Approximate values from a learned model for real and hypothetical materials.

Formula; Symmetry; System; Functional; Result
Rb4CdP2; R-3m, rhombohedral; at 300 K; ML-r2SCAN+rVV10; isotopically pure lattice thermal conductivity 1.06 W/m·K
SrGa2As2O7; R32; at 300 K; ML-r²SCAN; isotopically pure lattice thermal conductivity 2.53 W/m·K
TiHSeBr; R3m; temperature: 300; ML-r2SCAN+rVV10; isotopically pure average lattice thermal conductivity at 300 K (r2SCAN, BTE) 16.3 W/m·K
SrPdSbO5; P-1, triclinic; at 300 K; ML-r²SCAN; isotopically pure lattice thermal conductivity 5.3 W/m·K
Zn4Al2O7; Cm; temperature: 300; ML-r²SCAN; isotopically pure average lattice thermal conductivity at 300 K (r2SCAN, BTE) 18.1 W/m·K
CoScCrO4; P4122, tetragonal; temperature: 300; ML-r²SCAN; isotopically pure average lattice thermal conductivity at 300 K (r2SCAN, BTE) 15.4 W/m·K
Ta3Zn2As3O17; P2/c, monoclinic; at 300 K; ML-r²SCAN; isotopically pure lattice thermal conductivity 4.6 W/m·K
TiSnIrO6; Pmn21, orthorhombic; at 300 K; ML-r²SCAN; isotopically pure lattice thermal conductivity 14.1 W/m·K